Estimates, from a fitted model

For each compound: ML-estimated low-frequency dielectric constant; ML-estimated average atomic volume [Å^3]; ML-estimated highest zone-centre phonon frequency [cm⁻¹]
Sr2EuNbO6 = 31.5 14.32 767
orthorhombic Rb₂P₂PdO₇ (space group Imma, No. 74) = 5.3 16.35 1150
Rb₅LaBr₂Cl₆ = 6.1 36.3 218
AlFO = 7.0 9.65 787
BaCoP₂S₇ = 9.7 22.7 607
K₀.₅Rb₀.₅I = 5.00 47.0 100
BaSr₂Si₂O₇ = 10.9 14.68 998
Ca₂Co₂S₅ = 14.0 19.18 391
DyH2BrO2 (space group P21/m) = 11.1 12.91 2358
ZnO₄Ba₂ = 16.2 16.27 671
EuCo0.95Mg0.05O2.982 = 20.8 10.80 635
KHNi₂I₂F₄ = 6.1 18.75 1166
Ga₃N₃W₂S₆O₂₄ = 8.4 13.94 1525
Ni₁.₂₅Mg₀.₇₅GeO₄ = 8.4 10.12 796
Pd(SO3)2 (space group P21/c) = 5.0 14.13 1216
PbSn₀.₃₁Ti₀.₆₉O₃ = 440 13.12 769
SrGd₂WO₆ = 17.8 13.70 717
CoSiH₂O₄ = 6.6 9.66 2561
monoclinic Li₂Te₄Zn₃S₁₂ (space group C2/c, No. 15) = 15.3 23.3 425
H4O10PbSe2 = 9.4 11.94 2178
CsSiFe3O7 (space group Pna21) = 11.5 14.43 1024
DyCl₂ = 8.2 25.7 268
Ho₀.₉Er₀.₁PO₄ = 8.4 11.93 1064
KCr2FeAgO5 = 13.8 11.96 640